Surrogate-model predictions

| Formula | Functional | Work of interfacial separation [J/m^2] |
|---|---|---|
| tetragonal AlGaAs₂(100) [zincblende (110)]/cubic MgO(100) interface | ML-r²SCAN+rVV10 | 0.49 |
| trigonal ZrSe₂(0001)/monoclinic LuTaO₄(010) interface | ML-r²SCAN+rVV10 | 0.31 |